All results below come from a machine-learned surrogate that estimates what the named method would give; none is a calculation or measurement. Some random noise has been added.

Estimated interface segregation energy (referenced to the dopant inside the semiconductor, negative if the best interface site attracts it) for the V/SiGe (110) heterointerface hosting a substitutional In atom (remark: an idealized interface) (ML-estimated r2SCAN meta-GGA): -1.2 eV.
The ML-estimated r2SCAN meta-GGA minimum segregation energy (interface minus semiconductor interior, at the most favourable site) for one Cl atom in an interstitial position at the plane of contact between SnO₂ and Si (001) (remark: an idealized interface; a learned potential made the glass) is about -3.48 eV.
This section concerns the Fe_i defect where CaPb₃ meets Si (001) (remark: an idealized interface), whose segregation energy in ML-estimated r2SCAN meta-GGA is -1.8 eV.
For reference, the ML-estimated HSE06 hybrid DFT E_bind (neutral defects, > 0 is attractive) for Pt on Si's site next to Sc on Si's site in zinc-blende SiGe (F-43m, an ordered alloy) is 0.3 eV.
Method: ML-estimated HSE06 hybrid DFT; property: complex binding energy (positive = bound) for neutral defects; structure: Al on Mo's site next to interstitial vanadium in 2H-MoS2 (P63/mmc); value: about 1.84 eV.
Entry for Au on In's site next to interstitial Ag in zinc-blende InP (F-43m): ML-estimated HSE06 hybrid DFT association energy (neutral pair from neutral constituents, positive means attraction) = 1.5 eV.
Question: For a film of Mg (0001) on rhombohedral MoB2-structured MoB₂ (101̄4) with 2.6 atoms of H per square nanometre at the interface (remark: not checked against measurements), what is the work of separation (relaxed, with the impurity staying on whichever surface gives the lower energy) in ML-estimated r2SCAN meta-GGA? Answer: about 2.3 J m⁻².
In the ML-estimated r2SCAN meta-GGA description of Au (001) deposited over 0.55 ML of N on X2 oxyorthosilicate-structured Y₂SiO₅ (1̄11) (remark: not checked against measurements), the film-substrate work of separation (including relaxation, with the impurity remaining on the surface where it is more stable) is 0.1 J m⁻².
The ML-estimated r2SCAN meta-GGA number for the segregation energy (dopant energy at the best interface site minus that inside the semiconductor) of a single vanadium interstitial located at the SiGe (001)/Si₀.₆Ca₀.₄O₁.₁₆N₀.₂₉ boundary (remark: an idealized interface; a learned potential made the glass) is about -1.6 eV.
In this work, the binding energy of the complex for neutral defects (energy cost of separating the pair) for the Sb_{Te}–Cu_{Cd} complex in zinc-blende CdTe at the ML-estimated HSE06 hybrid DFT level is 0.4 eV.
According to ML-estimated HSE06 hybrid DFT, the pair binding energy (positive if bound) for neutral pair from neutral constituents for a vacancy of O next to Y on La's site in rhombohedral LaAlO3 (R-3c) equals 0.5 eV.
Here the relaxed work of adhesion for the Ta (110)/Al₂O₃ (112̄0) (corundum type) stack with 9.8 atoms of B per square nanometre between the layers (remark: this method failed a lab check: a work of adhesion's change between two substrates) is given by ML-estimated r²SCAN+rVV10 as 1.68 J m⁻².
Question: For the complex formed by Re on the Si site and Ta on the Ge site in zinc blende Si$_{0.5}$Ge$_{0.5}$ (ordered alloy), what is the binding energy of the complex (positive if bound) for neutral pair from neutral constituents in ML-estimated HSE06 hybrid DFT? Answer: about 2.17 eV.
We consider Mg on the Si sublattice at the interface of Si (111) with an overlayer of ScNiSi (remark: an idealized interface), for which the ML-estimated r2SCAN meta-GGA best-site segregation energy is -1.6 eV.
Result for interstitial Li at the Ge (001) face beneath a layer of CaSi (remark: an idealized interface), ML-estimated r2SCAN meta-GGA level, dopant segregation energy (best interface site relative to the semiconductor interior, negative if the interface is preferred): -0.38 eV.
Question: For the Cu (001)/rock salt-structured ZrC (110) interface with O at 0.46 monolayer coverage (remark: this method has passed no lab check, and failed one on pairs that react), what is the work of separation after relaxation in ML-estimated r²SCAN+rVV10? Answer: 2.1 J m⁻².
The binding energy (neutral defects, isolated defects minus complex) obtained with ML-estimated HSE06 hybrid DFT for the Mn_{i}–Cd_{Si} pair in diamond cubic Si (Fd-3m) is 2.2 eV.
Question: For Ge on the Si sublattice in the interfacial region of NiGe/Si (001) (remark: an idealized interface), what is the energy of segregation (dopant at the optimal interface site minus dopant in the semiconductor) in ML-estimated r2SCAN meta-GGA? Answer: -0.28 eV.
